These calculated values have been blurred a little, so none is exact

When an O self-interstitial (O_{i}) in monoclinic hafnium oxide (P21/c) is calculated with approximate HSE06, the E(2-/0) - E_VBM is 2.4 eV.
When Al on the Si site (AlSi) in zircon-type ZrSiO4 is calculated with approximate HSE06, the E(0/+) - E_VBM is 0.45 eV.